At the ML-r2SCAN level, LaNiGa3 (space group I4mm) shows an electrical resistivity at 300 K of 20.5 uOhm cm.
At the ML-HSE06 level, Li$_{24}$B$_3$As$_3$(ClO$_4$)$_8$ (space group P321) shows a predicted bandgap of 5.54 eV.
According to an ML model of a dielectric-dependent hybrid + SOC, the La$_{0.5}$Y$_{0.5}$Ga$_{0.5}$Lu$_{0.5}$O$_3$/Pb$_{0.5}$Ba$_{0.5}$ZrO$_3$ heterojunction on a (001) Ba$_{0.5}$Ca$_{0.5}$HfO$_3$ substrate (remark: this method failed a lab check) has a conduction band offset E$_c$(second layer) − E$_c$(first layer) of -1.82 eV.
According to ML-r2SCAN+rVV10, the (110) surface of Sr2AlWO6 (space group Fm-3m) has a work function φ of 3.48 eV.
At the ML-r2SCAN level, non-crystalline La$_2$O$_3$-doped TiO$_2$ (13.6 mol% La$_2$O$_3$) (remark: a learned potential made the glass) shows a static relative permittivity of 29.2.
At the ML-r2SCAN+rVV10 level, the (010) surface of SrHgS2 (space group Pca21) shows a surface formation energy of 0.52 J/m².
At the ML-r2SCAN+rVV10 with HSE06 band edges level, Fm-3m K2PdCl6(111) on R-3m Ba2NF(10-14) shows a valence band offset E$_v$(film) − E$_v$(substrate) of -1.31 eV.
At the ML-r2SCANh level, Sc$_2$GaV$_2$O$_8$ (space group P-1) shows a high-frequency dielectric constant ε$_∞$ of 5.07.
According to ML-HSE06, amorphous Se90La10 oxynitride with 28% N (remark: a learned potential made the glass) has a predicted bandgap with tail states of 3.37 eV.
At the ML-DD-RSH-CAM level, an In-on-Ag antisite in KIn$_3$Ag$_2$O$_6$ (space group R-3m) (remark: further charges may be stable) shows a trap level E$_t$ − E$_v$ (+/0) of 2.19 eV.
According to ML-r2SCAN on a learned potential's paths, O migration by the vacancy mechanism in Ta2O5 (space group C2/m) (charge: -2, path: the easiest) has a migration barrier of 1.03 eV.
According to an ML model of a dielectric-dependent hybrid + SOC, the β-Ga$_{1.75}$Al$_{0.25}$O$_3$/β-Al$_{1.25}$In$_{0.25}$Ga$_{0.5}$O$_3$ heterojunction on a (010) β-AlGaO$_3$ substrate (remark: this method failed a lab check) has a valence band offset E$_v$(first layer) − E$_v$(second layer) of 0.17 eV.
According to ML-r2SCAN, crystalline Cr$_3$Ir on amorphous Al$_2$O$_3$, with 4.5 interfacial O atoms per nm² (remark: a learned potential made the glass; this method failed a lab check) has an EWF of 4.98 eV.
According to ML-r2SCAN, the (101) face of CoW$_2$B$_3$ (space group Cmcm) has a work function φ of 4.86 eV.
According to ML-r2SCAN, CaLaGa$_4$Si$_{12}$ (space group P2$_1$) has a shear modulus of elasticity of 49.0 GPa.
At the ML-RPBE level, the (100) face of NbCrCo (space group Amm2) shows a ΔE$_{ads}$(OH) at the RPBE level of -1.44 eV.
At the ML-r2SCAN level, CoPtZn$_2$ (space group Fm-3m) shows a bare plasma frequency ω$_{pl}$ of 4.99 eV.
According to ML-PBEsol, Mg$_2$Ta$_{12}$Al$_6$O$_{13}$ (space group C2/m) has a predicted bandgap of 0.00 eV.
According to ML-RPBE, the (10-10) surface of Ca2V12Sb7 (space group P-6) has an E$_{ads}$(H) from RPBE of -0.90 eV.
At the ML-r2SCAN+rVV10 with HSE06 band edges level, SrF$_2$(110)/BaSe(100) shows a valence band offset E$_v$(film) − E$_v$(substrate) of -4.86 eV.
At the ML-r2SCAN with hybrid band edges level, amorphous Ga0.8B0.2O1.5 on monolayer MoS2 (remark: a learned potential made the glass; this method failed a lab check) shows a conduction band discontinuity (insulator relative to the semiconductor) of 0.55 eV.
At the ML-r2SCAN level, GeYTiS$_3$ (space group P2$_1$/m) shows a bulk elastic modulus of 60 GPa.
According to ML-r2SCAN+rVV10, the ZrGeTe$_4$ bilayer (remark: this method failed a lab check) has a work of separation W$_{sep}$ of 0.347 J/m².
At the ML-r2SCAN level, molybdenum in aluminum at 750 K shows a ΔG$_{seg}$ (bulk → GB) of -0.34 eV.
At the ML-r2SCAN level, non-crystalline P$_{68}$Te$_{21}$Ge$_6$In$_5$ (remark: a learned potential made the glass) shows a static relative permittivity of 18.5.
According to ML-r2SCAN+rVV10 with HSE06 band edges, monolayer ZrS3 on Ti3C2Cl2 (remark: this method failed a lab check) has a φ$_{Bn}$ of 0.18 eV.
According to ML-r2SCAN, BaPt (space group P6$_3$/mmc) has a shear modulus of elasticity of 20.7 GPa.
According to an ML model of a dielectric-dependent hybrid + SOC, the Pb$_{0.5}$Sr$_{0.5}$HfO$_3$/Pb$_{0.5}$Sr$_{0.5}$TiO$_3$ heterojunction on a (001) KTaO$_3$ substrate (remark: this method failed a lab check) has a conduction band offset E$_c$(second layer) − E$_c$(first layer) of -1.08 eV.
According to ML-HSE06, Y$_2$SHgCl$_6$ (space group C2/m) has a predicted bandgap of 3.94 eV.
According to ML-HSE06 + SOC, the Mg$_{0.125}$Cd$_{0.875}$Se/GaSb$_{0.8125}$As$_{0.1875}$ heterojunction on a (001) In$_{0.625}$Ga$_{0.375}$As substrate (remark: this method failed a lab check) has a conduction band offset E$_c$(second layer) − E$_c$(first layer) of 0.54 eV.
At the ML-r2SCAN level, Sr in Ag at 550 K shows a ΔG$_{seg}$ (bulk → GB) of -0.92 eV.
At the ML-r2SCAN level, Sr$_3$Zr$_3$P$_2$O$_{14}$ (space group P4/mbm) shows a m$_h$ of 3.3 m_0.